- Bi2GdCrO6 in R3: ML-r²SCAN Young's modulus (Y) 106 GPa
- Na2FrScAs2 in Ibam, orthorhombic: ML-r²SCAN+rVV10 V/N 30.2 Å³ per atom